Surrogate-model predictions for possibly hypothetical materials (not first-principles results)

We ran ML-r²SCAN on rhombohedral Rh2AuSn4 (R-3m, No. 166) and found that its daylight through a 10 nm film is 26.0 %.

When orthorhombic Ta3NiRu2 (Cmmm, No. 65) is calculated with ML-r²SCAN, the daylight through a 10 nm film is 17.7 %.